Values estimated by a neural network for possibly hypothetical materials

Crystal; Space group; Method; Predicted band gap with spin-orbit coupling [eV]
LaLu15O16Se8; I4/mmm; ML-DFT (r2SCAN); 2.23
ZnAu2O4; Fddd; ML-hybrid DFT (HSE06); 2.56
NH4Sb(HAsO3)2; P63mc; ML-hybrid DFT (HSE06); 5.01
F15H9BrS; P21; ML-hybrid DFT (HSE06); 3.77
Ti4Ga3Ag15Pt8; C2/m; ML-DFT (r2SCAN); 0.00
Yb3SbO3; C2/m; ML-hybrid DFT (HSE06); 0.16
CaSc2Ni3; P4/mmm; ML-DFT (r2SCAN); 0.00
KH2AsO2; C2/c; ML-hybrid DFT (HSE06); 5.43
SrMg3Ge8Zn4Te16; I-4; ML-HSEsol; 1.13
NaScZr2S6; P-31m; ML-r2SCAN+rVV10; 1.63
Ca2Hf2MgZr4Pd3; P4/mmm; ML-DFT (r2SCAN); 0.00
C11H22Ag2S4; P21; ML-hybrid DFT (HSE06); 4.23